Values estimated by a neural network for possibly hypothetical materials.

Task: estimate the ML-r2SCAN+rVV10 result for amorphous Sb28Te40S32 (remark: a learned potential made the glass).
Answer: Young's modulus E 20.6 GPa

Task: estimate the ML-r2SCAN meta-GGA result for non-crystalline P20Ta25Ti55 (remark: a learned potential made the glass; the modulus is about 15% above a fully relaxed glass's).
Answer: Young's modulus E 146 GPa

Task: estimate the ML-r2SCAN+rVV10 result for La0.52Zr0.3Nb0.18O1.83 glass (remark: a learned potential made the glass).
Answer: Young's modulus E 93 GPa

Task: estimate the ML-r2SCAN meta-GGA result for non-crystalline Fe66Hf8P26 (remark: a learned potential made the glass; the modulus is about 15% above a fully relaxed glass's).
Answer: Young's modulus E 148 GPa